# Predictions of a model fitted to DFT for possibly hypothetical materials (not simulated directly)

We ran ML-r2SCAN+rVV10 on P212121 KAs(001) on R3m MoS2(0001) (remark: this method failed a lab check) and found that its work of separation is 0.37 J m⁻².

When an arsenic vacancy in Ba3(BS3)As [P63/mmc, #194] is calculated with ML-DD-RSH-CAM (remark: further charges may be stable), the charge-state transition level (+/0) referenced to the VBM is 2.42 eV.